Surrogate-model predictions

With ML-predicted r2SCAN+rVV10, we obtain for a CoSi(110)/Ho(0001) junction a work of separation per unit area of 3.61 J/m2.
Calculations on a PbClF(001)/Li₃Sb(100) junction with ML-predicted r2SCAN+rVV10 yield a work of separation per unit area of 0.48 J/m2.